Machine-learning estimates, not calculations

rhombohedral perovskite LaAlO3, Si occupying one Al site and the C_O substitutional defect on neighbouring sites
functional: ML-HSE06
remark: shallow levels aren't counted
energy of the +7/+5 transition above the valence band top: 1.61 eV

HfZrO4 (Pc), F_i interstitial beside substitutional silicon on the zirconium sublattice, an ordered alloy
functional: surrogate HSE06
remark: shallow levels aren't counted
thermodynamic charge transition level (+2/+1) from the valence band: 0.57 eV

wurtzite AlN, interstitial Cr atom directly beside Fe at a site normally held by Al
functional: estimated HSE06
binding energy of the complex formed via Fe_Al(-1) + Cr_i(+1) → Fe_Al–Cr_i(0): 1.54 eV

4H-SiC, Be on Si's site next to Sn on Si's site
functional: ML-estimated HSE06
reaction energy gain for Be_Si(-1) + Sn_Si(0) → Be_Si–Sn_Si(-1): 0.13 eV

cuprite Cu2O, nearest-neighbor pair of a missing oxygen atom and molybdenum substituting for copper
functional: estimated HSE06
binding energy (Fermi level at mid-gap): 0.08 eV

alpha-quartz SiO2 (P3221), nearest-neighbor pair of Li substituting for Si and C at a Si site
functional: ML-HSE06
remark: shallow levels aren't counted
-2/-3 ionization level above the VBM: 4.46 eV

Mo (Im-3m), S migration by the vacancy mechanism, bcc, on Mo's site, paired with a vacancy of Mo
functional: surrogate r2SCAN
migration barrier: 1.42 eV

monoclinic ZrO2, Sn on Zr's site next to a vacancy of Zr
functional: surrogate HSE06
charge-conserving binding energy for Sn_Zr(0) + v_Zr(-4) → Sn_Zr–v_Zr(-4): 0.27 eV

zinc-blende InP (F-43m), extra, interstitial sodium atom beside a molybdenum atom occupying an indium site
functional: estimated HSE06
Fermi-level-dependent binding energy at the conduction band's bottom: 0.53 eV

cubic BN, first-neighbour pair formed by a single Mn interstitial and S substituting for N
functional: ML-predicted HSE06
neutral binding energy: 1.68 eV

monoclinic HfO2, Nb-on-Hf substitution with substitutional Ag on the Hf site as its nearest neighbour
functional: ML-estimated HSE06
remark: shallow levels aren't counted
distance of the +1/0 level below the conduction band: 5 eV

C (Fd-3m), one Si atom in place of a host C atom and Sb at a site normally held by C side by side
functional: ML-estimated HSE06
remark: shallow levels aren't counted
energy of the +2/+1 transition below the conduction band bottom: 5.27 eV

HfSiO4 (I41/amd), 1NN complex of Al on the Si sublattice with the Mn_i defect
functional: ML-HSE06
binding energy for E_F pinned at mid-gap: 0.74 eV

wurtzite GaN, Te substituting for N directly beside the Be-on-Ga substitution
functional: ML-estimated HSE06
binding energy when E_F lies at mid-gap: 1.55 eV

α-Al2O3, nearest-neighbour pair of Ta on the Al sublattice and the Ag_Al substitutional defect
functional: ML-estimated HSE06
stabilization energy of the pair in Ag_Al(-2) + Ta_Al(0) → Ag_Al–Ta_Al(-2): 0.37 eV

β-Ga2O3, one F atom in an interstitial position paired with substitutional Zn on the Ga site at nearest-neighbour distance
functional: ML-estimated HSE06
binding energy (positive if they attract) (Zn_Ga(+1) + F_i(0) → Zn_Ga–F_i(+1)): 0.51 eV

germanium, +2 state of Se atom at an interstitial site
functional: ML-estimated r2SCAN
migration barrier: 1.32 eV

crystalline InGaZnO4, with Ga and Zn ordered in rows, complex of a single Ga atom replacing Zn and Te substituting for O at nearest-neighbour separation
functional: estimated HSE06
binding energy (positive if they attract) (between neutral defects): 0.16 eV

rutile TiO2, O on Ti's site next to Te on O's site
functional: surrogate HSE06
equilibrium binding energy at mid-gap: 1.65 eV

zinc-blende GaAs, As on Ga's site next to interstitial Na
functional: ML-predicted HSE06
binding energy (positive if they attract) (between neutral defects): 0.33 eV

zinc-blende BAs, Fe substituting for B next to Ti on the B site
functional: surrogate HSE06
binding energy at E_F = the valence band's top: -0.11 eV

hexagonal La2O3, Ga at a site normally held by La and Si substituting for La side by side
functional: surrogate HSE06
remark: shallow levels aren't counted
transition level below conduction band (+1/-1): 1.07 eV

zinc-blende SiGe (F-43m), B on Ge's site next to interstitial N, an ordered alloy
functional: ML-predicted HSE06
binding energy (positive if they attract) (between neutral defects): 1.23 eV

2H-MoS2 (P63/mmc), In_Mo-Te_S complex
functional: ML-predicted HSE06
remark: shallow levels aren't counted
ε(-1/-2) referenced to the valence band edge: 0.53 eV

cubic Y2O3, nearest-neighbour pair of interstitial C and substitutional Si on the Y site
functional: estimated HSE06
energy gain upon Si_Y(-1) + C_i(-2) → Si_Y–C_i(-3): 1.41 eV

ZnS (F-43m), 0 state of Ti_Zn bound to a nearest-neighbour Zn vacancy, zinc-blende
functional: estimated HSE06
migration barrier: 1.55 eV

wurtzite ZnO, C at an O site next to a Na atom occupying a Zn site
functional: ML-HSE06
binding energy for E_F pinned at mid-gap: 0.6 eV

bixbyite In2O3, complex of Y substituting for In and O on the In sublattice at nearest-neighbour separation
functional: ML-estimated HSE06
remark: shallow levels aren't counted
transition level above valence band (0/-1): 2.25 eV

tetragonal SrTiO3, H at an interstitial site paired with N at a site normally held by O at nearest-neighbour distance
functional: ML-predicted HSE06
complex binding energy with E_F at the host's own trapped hole's level: 0.01 eV

fluorite CaF2, complex of substitutional S on the F site and In on the Ca sublattice at nearest-neighbour separation
functional: surrogate HSE06
remark: shallow levels aren't counted
transition level above valence band (0/-2): 8.42 eV

zinc-blende GaP, nearest-neighbour pair of a single Ba atom replacing Ga and the Ba-on-Ga substitution
functional: estimated HSE06
remark: shallow levels aren't counted
transition level above valence band (+1/0): 0.36 eV

bulk 2H-WS2, interstitial O atom and O at an interstitial site side by side
functional: ML-predicted HSE06
binding energy (positive if they attract) (Fermi level at mid-gap): 0.57 eV